Approximate values: calculated results with some random noise added.

With approximate HSE, the energy at the top of the highest solute-atom jump for migration of the N_O–V_O pair in monoclinic HfO2 (P2_1/c, q=+1) is 1.8 eV.
Evaluating the energy at the top of the highest solute-atom jump for migration of the Zr_Mo–V_Mo pair in Mo with approximate r²SCAN gives 0.68 eV.
Based on approximate HSE, the energy at the top of the highest solute-atom jump for migration of the Si_Ga–V_Ga pair in As1 Ga1 (q=-2) is estimated at 2.2 eV.
The approximate HSE prediction for the energy at the top of the highest solute-atom jump of migration of the C_O–V_O pair in bixbyite Sc2O3 (Ia-3, q=0) is about 2.21 eV.
System: F migration by the vacancy mechanism in Ga2O3 (C2/m, β-phase, on O's site, paired with a vacancy of O, charge +1); functional: approximate HSE; energy at the top of the highest solute-atom jump: 4.0 eV.
We report the approximate r²SCAN energy at the top of the highest solute-atom jump for migration of the B_Ge–V_Ge pair in Ge (q=-1) (remark: At the lowest form or the saddle a carrier is only weakly bound, and spreads over much of the supercell) as about 2.3 eV.
Approximate r²SCAN predicts the energy at the top of the highest solute-atom jump for Mo migration by the vacancy mechanism in Rh (Fm-3m, fcc, on Rh's site, paired with a vacancy of Rh) to be about 2.0 eV.
The approximate r²SCAN functional places the energy at the top of the highest solute-atom jump for migration of the Cu_Zn–V_Zn pair in zinc-blende ZnS (F-43m, q=-3) (remark: The guest and the vacancy have formal charges of one sign, so they may repel, and be kept together only by the definition) at 0.98 eV.
The energy at the top of the highest solute-atom jump that approximate HSE assigns to migration of the F_O–V_O pair in polar orthorhombic HfO2 (Pca2_1, q=+1) (remark: At the highest saddle the closed shell isn't the lowest electronic state; If the spin changes on the way, to 2 unpaired electrons, the barrier in r2SCAN could be as low as 2.42 eV; If the spin changes on the way, to 2 unpaired electrons, the barrier in HSE06 could be as low as 2.57 eV; In r2SCAN, in the smaller cell, this record's own spin lies at only 1.73 eV at the highest saddle of the path with 2 unpaired electrons) is about 2.81 eV.
For the energy at the top of the highest solute-atom jump for migration of the Hf_Al–V_Al pair in corundum Al2O3 (R-3c, q=-2), the approximate HSE value is about 2.5 eV.
The table lists the approximate r²SCAN energy at the top of the highest solute-atom jump for migration of the S_O–V_O pair in polar orthorhombic HfO2 (Pca2_1, q=+2) as 0.5 eV.
Entry for migration of the Se_S–V_S pair in zinc-blende ZnS (F-43m, q=0) (remark: The r2SCAN search in 64 sites also met a path whose top is at only about 2.9 eV; The lowest form's or the saddle's largest moves, in the smaller cell and then in HSE06, add up to over 0.8 Å, so HSE06's value is less sure): approximate r²SCAN energy at the top of the highest solute-atom jump = about 3.03 eV.
Based on approximate r²SCAN, the energy at the top of the highest solute-atom jump for migration of the Mn_Mo–V_Mo pair in Mo is estimated at about 1.63 eV.
The predicted energy at the top of the highest solute-atom jump for Be migration by the vacancy mechanism in InP (F-43m, zinc-blende, on In's site, paired with a vacancy of In, charge -4) (remark: The guest and the vacancy have formal charges of one sign, so they may repel, and be kept together only by the definition), using approximate HSE, is about 2.19 eV.
Density functional theory with approximate r²SCAN puts the energy at the top of the highest solute-atom jump for migration of the Be_Zn–V_Zn pair in O1 Zn1 (q=-2) at about 1.78 eV.
The table lists the approximate HSE energy at the top of the highest solute-atom jump for migration of the Cl_O–V_O pair in θ-Al2O3 (C2/m, q=+3) as 1.8 eV.
In the case of migration of the W_Ti–V_Ti pair in rutile TiO2 (P4_2/mnm, q=-2), the energy at the top of the highest solute-atom jump from approximate HSE is about 2.0 eV.
Turning to Se migration by the vacancy mechanism in ZnTe (F-43m, zinc-blende, on Te's site, paired with a vacancy of Te, charge +2), the approximate r²SCAN energy at the top of the highest solute-atom jump amounts to about 1.5 eV.
